tetragonal SrHBr (001) on fcc Cu (111), lattice match 3 was studied in ML-r2SCAN+rVV10 (remark: this method failed a lab check), where its ideal work of separation equals 0.59 J/m².
monoclinic LaVO₄ (010) on hexagonal ZnO (112̄0) was studied in ML-r2SCAN+rVV10 (remark: this method failed a lab check), where its ideal work of separation equals 1.07 J/m².
Within ML-r2SCAN+rVV10, Immm V3B4(001) on Cmc21 Si2N2O(010), fit 2 (remark: this method failed a lab check) is found to have an ideal work of separation of 3.17 J/m².
Within ML-r2SCAN+rVV10, orthorhombic Ca₂Sn (001) on orthorhombic Gd₃NbO₇ (100) (remark: this method failed a lab check) is found to have an ideal work of separation of 1.78 J/m².